Neural-network predictions for real and hypothetical materials (not first-principles results):

Formula & Method & Remark & Conduction band offset (CBO, barrier for electrons) [eV] \\
\hline
GaN–a-Sc$_{0.8}$Zr$_{0.2}$O$_{1.37}$N$_{0.15}$ interface & ML-r2SCAN with hybrid band edges & a learned potential made the glass; this method failed a lab check & 1.43 \\
InP–a-Hf$_{0.6}$Al$_{0.4}$S$_{1.8}$ interface & ML-r2SCAN with hybrid band edges & a learned potential made the glass; this method failed a lab check & 1.69 \\